# Machine-learning estimates for materials that may not exist (not first-principles results)

[ML-HSE06 with spin–orbit coupling] In0.4375Ga0.5625As/In0.125Ga0.875As0.5P0.5 on GaAs(001) (remark: this method failed a lab check): barrier height for electrons going from In0.4375Ga0.5625As to In0.125Ga0.875As0.5P0.5 = 0.49 eV
[ML-r²SCAN+rVV10 with HSE06 band edges] monolayer PtSe2 on VN(100) (remark: this method failed a lab check): Φ_Bn = 0.52 eV
[ML-r²SCAN+rVV10] monoclinic PtI3Br (space group Cc): effective mass (holes) = 1.61 m_e
[ML-r²SCAN+rVV10] monoclinic Sn3GeO5 (space group C2): formation enthalpy = -1.51 eV/atom